Estimates, from a fitted model

Columns: ML-estimated incompressibility [GPa]; ML-estimated melting temperature [K]; ML-estimated room-temperature thermal conductivity [W/(m K)]; ML-estimated formation enthalpy [eV/atom]; ML-estimated average volume per atom [Å^3]
Ir0.2Rh0.8 | 284 2151 131 0.00 13.80
Nb0.08W0.92 | 303 3319 106 -0.03 15.96
Ta1.96Br0.04H0.94 | 205 1961 26.7 -0.14 12.98
ScO12 | 13.7 392 1.75 -0.50 14.76
SiMo | 224 2253 24.8 -0.42 14.00
P2_1/c Ag2Ce(PO4)2 | 75 1194 1.61 -2.33 13.62
Co0.61Fe0.39O | 159 1745 5.6 -1.37 10.11
R-3m SrMgF6 | 58 858 2.38 -3.14 12.27